# Approximate values from a learned model (not calculations)

Zr2Zn3Ga in Fmmm; ML-DFT-r2SCAN; optical reflectivity R at 550 nm 46.9 %
Y4Mg8Au2SF in Cccm, no. 66; ML-DFT-r2SCAN; optical reflectivity R at 550 nm 61.0 %